Nb4CoP (space group P4/mcc, no. 124)
functional: ML-r2SCAN meta-GGA
interband part of Im ε(ω) at a photon energy of 1.5 eV: 38.8